Surrogate-model predictions

Formula & Symmetry & Case & Functional & Remark & Result \\
\hline
monoclinic HfO$_2$ & - & arsenic–lithium defect pair ($\mathrm{As_{O}}$–$\mathrm{Li_{i}}$) & surrogate HSE06 & shallow levels aren't counted & (2+/4+) level relative to the valence band maximum 1.93 eV \\
3C-SiC & F$\bar{4}$3m, no. 216 & nitrogen–tellurium defect pair ($\mathrm{N_{Si}}$–$\mathrm{Te_{Si}}$) & ML-HSE06 & - & E$_{bind}$ (energy released on pairing) for E$_F$ = E$_v$ + E$_g$/2 -0.48 eV \\